Crystal & Symmetry & Case & Theory & Result \\
\hline
Y5Mg16Cu5 & Cmcm & neutral missing Mg atom, Mg-rich limit & ML-r2SCAN & defect formation energy 0.85 eV \\
Rb2LaCl5 & Pnma & temp. 300 K & ML-r²SCAN+rVV10 & κ_lat without phonon-isotope scattering 0.66 W m⁻¹ K⁻¹ \\